Estimates for ideal, clean interfaces

SrNbO$_{3}$(101) [Pnma] with a VB$_{2}$(10$\bar{1}$2) [P6/mmm] overlayer / estimated r²SCAN+rVV10 / work of separation W$_{sep}$: 3.73 J/m2
Ag$_{2}$SiS$_{3}$(001) [P2$_{1}$/c] with a HfN(100) [Fm$\bar{3}$m] overlayer / estimated r²SCAN+rVV10 (remark: this method failed a lab check: work of separation) / work of separation W$_{sep}$: 1.18 J/m2
I-42d AgGaS2(101) on P63mc InN(11-20) / estimated r²SCAN+rVV10 / work of separation W$_{sep}$: 1.03 J/m2
LaOF(100) [P4/nmm] with a PrMg(110) [Pm$\bar{3}$m] overlayer / estimated r²SCAN+rVV10 (remark: this method failed a lab check: work of separation) / work of separation W$_{sep}$: 1.27 J/m2
ZnF$_{2}$(110) [P4$_{2}$/mnm] with a PbClF(001) [P4/nmm] overlayer / estimated r²SCAN+rVV10 / work of separation W$_{sep}$: 0.37 J/m2
ZnSnP$_{2}$(100) [I$\bar{4}$2d] with a TiSi$_{2}$(010) [Cmcm] overlayer / estimated r²SCAN+rVV10 (remark: this method failed a lab check: work of separation) / work of separation W$_{sep}$: 1.65 J/m2
ScCl$_{3}$(0001) [R$\bar{3}$] with a Sc$_{3}$InN(110) [Pm$\bar{3}$m] overlayer / estimated r²SCAN+rVV10 (remark: this method failed a lab check: work of separation) / work of separation W$_{sep}$: 0.77 J/m2
HfRu(100) [Pm$\bar{3}$m] with a WC(11$\bar{2}$0) [P$\bar{6}$m2] overlayer / estimated r²SCAN+rVV10 / work of separation W$_{sep}$: 4.67 J/m2
interface between Pb(111) and Ga-terminated Ti$_{2}$GaC(0001) (211 MAX structure) / estimated r²SCAN+rVV10 (remark: this method has passed no lab check, and failed one on pairs that react) / work of separation W$_{sep}$: 1.29 J/m2
TaN(11$\bar{2}$0) [P$\bar{6}$2m] with a NbP(103) [I4$_{1}$md] overlayer / estimated r²SCAN+rVV10 / work of separation W$_{sep}$: 1.38 J/m2
Hf$_{3}$AlN(010) [Cmcm] with an Au(100) [Fm$\bar{3}$m] overlayer / estimated r²SCAN+rVV10 / work of separation W$_{sep}$: 4.3 J/m2
ScAl$_{3}$C$_{3}$(10$\bar{1}$2) [P6$_{3}$/mmc] with an In(101) [I4/mmm] overlayer / estimated r²SCAN+rVV10 (remark: this method failed a lab check: work of separation) / work of separation W$_{sep}$: 1.68 J/m2
CoAl$_{2}$O$_{4}$(100) [Fd$\bar{3}$m] with a SrTiO$_{3}$(110) [Pm$\bar{3}$m] overlayer / estimated r²SCAN+rVV10 / work of separation W$_{sep}$: 2.54 J/m2
TaN(10$\bar{1}$0) [P$\bar{6}$m2] with a ScPt$_{3}$(111) [Pm$\bar{3}$m] overlayer / estimated r²SCAN+rVV10 / work of separation W$_{sep}$: 2.32 J/m2
Sc$_{2}$Si$_{2}$O$_{7}$(110) [C2/m] with a GeO$_{2}$(100) [P4$_{2}$/mnm] overlayer / estimated r²SCAN+rVV10 / work of separation W$_{sep}$: 0.43 J/m2
SiO$_{2}$(100) [P4$_{1}$2$_{1}$2] with an AlF$_{3}$(01$\bar{1}$2) [R$\bar{3}$c] overlayer / estimated r²SCAN+rVV10 / work of separation W$_{sep}$: 1.93 J/m2
interface between Cu$_{3}$Au(111) and ZrSi(111) (FeB structure) / estimated r²SCAN+rVV10 (remark: this method has passed no lab check, and failed one on pairs that react) / work of separation W$_{sep}$: 2.75 J/m2
MgBr$_{2}$(0001) [P$\bar{3}$m1] with a LaRh(010) [Cmcm] overlayer / estimated r²SCAN+rVV10 (remark: this method failed a lab check: work of separation) / work of separation W$_{sep}$: 0.34 J/m2
Bi$_{2}$Se$_{3}$(0001) [R$\bar{3}$m] with a Fe(100) [Im$\bar{3}$m] overlayer / estimated r²SCAN+rVV10 (remark: this method failed a lab check: work of separation) / work of separation W$_{sep}$: 1.71 J/m2
P6/mmm FeSn(10-10) on R-3m Bi(0001) / estimated r²SCAN+rVV10 / work of separation W$_{sep}$: 0.92 J/m2
TiH$_{2}$(101) [I4/mmm] with a Pd$_{4}$Se(001) [P$\bar{4}$2$_{1}$c] overlayer / estimated r²SCAN+rVV10 / work of separation W$_{sep}$: 2.94 J/m2
SrWO$_{4}$(101) [I4$_{1}$/a] with a MnSb(10$\bar{1}$1) [P6$_{3}$/mmc] overlayer / estimated r²SCAN+rVV10 (remark: this method failed a lab check: work of separation) / work of separation W$_{sep}$: 0.66 J/m2
R-3m NaInS2(10-14) on Cmc21 Sr2Nb2O7(010) / estimated r²SCAN+rVV10 / work of separation W$_{sep}$: 0.67 J/m2
Pd$_{7}$Se$_{4}$(110) [P2$_{1}$2$_{1}$2] with a MoGe$_{2}$(001) [Pnma] overlayer / estimated r²SCAN+rVV10 / work of separation W$_{sep}$: 2.8 J/m2